Output of a DFT surrogate for real and hypothetical materials (not simulated directly).

Formula  Symmetry  Case  Functional  Result
Fe₄Ga₃P₃ (101̄1) surface  P6̄2m, No. 189  -  ML-r2SCAN  surface energy 1.27 J/m²
AuCo₈Zr₃  P3m1, No. 156  gold–zirconium anti-site defect pair, charge: 0  ML-r2SCAN  energy to exchange two nearby atoms 0.40 eV